All results below come from a machine-learned surrogate that estimates what the named method would give; none is a calculation or measurement. Some random noise has been added.

With ML-DFT-HSE06, the binding energy of the complex (isolated defects minus complex) for neutral pair from neutral constituents for the hydrogen-sodium pair (H_i–Na_i) in diamond-cubic germanium is 0.4 eV.
The ML-DFT-HSE06 value of the pairing energy for neutral pair from neutral constituents (energy released on pairing) for Ga on Ge's site next to Nb on Ge's site in zinc-blende SiGe (F-43m, an ordered alloy) is 1.38 eV.
Evaluating the binding energy (positive if they attract) (between neutral defects) for the Ge_Si–Co_i pair in diamond cubic silicon (Fd-3m, cubic) with ML-DFT-HSE06 gives 0.02 eV.
ML-DFT-HSE06 E_bind (neutral defects, > 0 is attractive) for a Co–O defect pair (Co(i)–O(Si)) in zinc-blende Si0.5Ge0.5 (alloy with ordered site occupancy): 1.7 eV.
For a nearest-neighbor Mg_{Ge}–B_{i} pair in zinc-blende SiGe (F-43m, no. 216, alloy in an ordered configuration), we find the ML-DFT-HSE06 binding energy (positive if they attract) (between neutral defects) to be 3.9 eV.
[ML-DFT-HSE06] The Eb for neutral defects (isolated defects minus complex) for Pd in an interstitial position next to an Au substitutional on Si (Pdᵢ–Au(Si)) in zinc-blende GeSi (F4̄3m, #216, modeled as an ordered alloy) is 1.2 eV.
Property: pair binding energy (isolated defects minus complex) for neutral pair from neutral constituents; system: an As–Pt defect pair (As_Si–Ptᵢ) in Si; ML-DFT-HSE06 value: 0.51 eV.
The ML-DFT-HSE06 binding energy Eb (neutral defects, energy cost of separating the pair) for interstitial Cr next to interstitial Cu in diamond-cubic Ge (Fd-3m) is 0.7 eV.
